## AlNa3P2 (space group No. 72)
ML-r2SCAN+rVV10 results
formation energy from the elements: -0.6 eV atom⁻¹

## HfAl2ZnN4 (space group No. 166)
ML-r²SCAN results
formation energy from the elements: -1.2 eV atom⁻¹

## Bi7Sn2Ag3Sr3 (space group No. 139)
ML-r2SCAN+rVV10 results
formation energy from the elements: -0.3 eV atom⁻¹

## TlSeF6 (space group No. 166)
ML-r²SCAN results
formation energy from the elements: -1.8 eV atom⁻¹

## LaMnSi5 (space group No. 11)
ML-r²SCAN results
formation energy from the elements: -0.3 eV atom⁻¹

## Sn2AlLiTe4 (space group No. 2)
ML-HSE06+D3 results
formation energy from the elements: -0.5 eV atom⁻¹

## Sn2Bi2O7 (space group No. 227)
ML-r²SCAN results
formation energy from the elements: -1.6 eV atom⁻¹

## Ge32USe31 (space group No. 157)
ML-r²SCAN results
formation energy from the elements: -0.2 eV atom⁻¹